Estimated by a model fitted to DFT

ML-predicted r2SCAN+rVV10 predicts that the cubic Nb3Ge (100)/tetragonal Zr3Te (100) interface has a work per unit area to separate the interface into two free surfaces of 3.35 J m⁻².

ML-predicted r2SCAN+rVV10 predicts that P4/nmm ZrS(001) on C2/m SrBi2O4(100) (remark: this method failed a lab check: work of separation) has a work per unit area to separate the interface into two free surfaces of 0.38 J m⁻².

ML-predicted r2SCAN+rVV10 gives Cmcm Pd3S(001) on I-42d CuGaS2(110) (remark: this method failed a lab check: work of separation) a work per unit area to separate the interface into two free surfaces of 1.36 J m⁻².

ML-predicted r2SCAN+rVV10 gives the tetragonal Nb4O5 (101)/cubic Fe (110) interface a work per unit area to separate the interface into two free surfaces of 2.37 J m⁻².

ML-predicted r2SCAN+rVV10 gives the cubic Tl2PtCl6 (100)/tetragonal LiOH (001) interface a work per unit area to separate the interface into two free surfaces of 0.23 J m⁻².

ML-predicted r2SCAN+rVV10 gives the tetragonal MnIr (101)/cubic CdTe (111)B interface (remark: this method failed a lab check: work of separation) a work per unit area to separate the interface into two free surfaces of 1.65 J m⁻².

ML-predicted r2SCAN+rVV10 gives P-6m2 LiPd(0001) on Pnnm Zr2Se(010) a work per unit area to separate the interface into two free surfaces of 2.96 J m⁻².

ML-predicted r2SCAN+rVV10 gives the monoclinic Pt3Si (110)/fcc Al (100) interface a work per unit area to separate the interface into two free surfaces of 3.9 J m⁻².

ML-predicted r2SCAN+rVV10 predicts that the cubic YP (100)/perovskite LaRhO3 (001) interface (remark: this method failed a lab check: work of separation) has a work per unit area to separate the interface into two free surfaces of 1.61 J m⁻².

ML-predicted r2SCAN+rVV10 gives the γ′-Cu3Al (001)/cubic Ar (111) interface (remark: this method failed a lab check: work of separation) a work per unit area to separate the interface into two free surfaces of 0.19 J m⁻².

ML-predicted r2SCAN+rVV10 gives the orthorhombic W2C (010)/orthorhombic ZrSi (001) interface a work per unit area to separate the interface into two free surfaces of 4.27 J m⁻².

ML-predicted r2SCAN+rVV10 gives the tetragonal MoSi2 (110)/tetragonal WB (001) interface a work per unit area to separate the interface into two free surfaces of 4.09 J m⁻².

ML-predicted r2SCAN+rVV10 gives the bcc W (100)/tetragonal BaNb4O6 (001) interface a work per unit area to separate the interface into two free surfaces of 2.64 J m⁻².

ML-predicted r2SCAN+rVV10 gives the sodalite-type Ca4Al6O13 (100)/rhombohedral Ca2PI (10-14) interface a work per unit area to separate the interface into two free surfaces of 1.18 J m⁻².

ML-predicted r2SCAN+rVV10 gives the hexagonal Sr (10-11)/antiperovskite Ti3InN (100) interface a work per unit area to separate the interface into two free surfaces of 1.44 J m⁻².

ML-predicted r2SCAN+rVV10 gives the hexagonal Ti (0001)/spinel MgSc2S4 (110) interface (remark: this method failed a lab check: work of separation) a work per unit area to separate the interface into two free surfaces of 2.23 J m⁻².

ML-predicted r2SCAN+rVV10 gives Fm-3m Co2MnGe(110) on F-43m GaP(110) (remark: this method failed a lab check: work of separation) a work per unit area to separate the interface into two free surfaces of 2.24 J m⁻².

ML-predicted r2SCAN+rVV10 gives the cubic CaTe (100)/monoclinic SrBi2O4 (100) interface a work per unit area to separate the interface into two free surfaces of 0.35 J m⁻².

ML-predicted r2SCAN+rVV10 gives the orthorhombic Cu2GeTe3 (101)/cubic ZnS (111)A interface (remark: this method failed a lab check: work of separation) a work per unit area to separate the interface into two free surfaces of 0.69 J m⁻².

ML-predicted r2SCAN+rVV10 predicts that the B2 HoMg (100)/tetragonal Tb2O2Te (102) interface (remark: this method failed a lab check: work of separation) has a work per unit area to separate the interface into two free surfaces of 1.74 J m⁻².

ML-predicted r2SCAN+rVV10 gives Fm-3m AgBr(100) on Fm-3m SnTe(100) a work per unit area to separate the interface into two free surfaces of 0.47 J m⁻².

ML-predicted r2SCAN+rVV10 predicts that the monoclinic Hf2Te (001)/B2 ErMg (100) interface has a work per unit area to separate the interface into two free surfaces of 1.77 J m⁻².

ML-predicted r2SCAN+rVV10 predicts that the hexagonal Pt2B (0001)/rhombohedral LaAlO3 (11-20) interface (remark: this method failed a lab check: work of separation) has a work per unit area to separate the interface into two free surfaces of 1.34 J m⁻².

ML-predicted r2SCAN+rVV10 predicts that the cubic RbI (100)/hexagonal CdSe (11-20) interface has a work per unit area to separate the interface into two free surfaces of 0.32 J m⁻².